These notes report only estimates from a machine-learned model of what the named methods would give, not calculations or measurements. Some random noise has been added.

According to ML-estimated DFT (r2SCAN), the interfacial dopant segregation energy for Se on a host lattice site at the buried interface of titanium-covered silicon(001) (remark: an idealized interface) equals -2.33 eV.
Note on a palladium–hafnium defect pair (Pdᵢ–Hf_Al) in zinc blende AlAs: E_bind (neutral defects, > 0 is attractive) with ML-estimated hybrid DFT (HSE06) is about 1.3 eV.
The ML-estimated r2SCAN+rVV10 value of the relaxed adhesion energy (work per area to split the interface, minimized over which surface keeps the impurity) for Al2SiO5(001) covered first with 9.8e14 atoms/cm² of F and then with tungsten(110) (remark: this method failed a lab check: a work of adhesion's change between two substrates) is 1.4 J m⁻².
Entry for As<sub>In</sub>-Na<sub>i</sub> in bixbyite indium oxide: ML-estimated hybrid DFT (HSE06) binding energy (positive if they attract) (between neutral defects) = 0.76 eV.
The ML-estimated hybrid DFT (HSE06) number for the complex binding energy (> 0 is attractive) for neutral pair from neutral constituents of the hydrogen–sodium complex (HS–NaW) in 2H-S$_{2}$W is 1.50 eV.
At the ML-estimated hybrid DFT (HSE06) level, the pair binding energy (> 0 is attractive) for neutral defects for Co_Ge-Pd_Ge in Ge (germanium) is 0.3 eV.
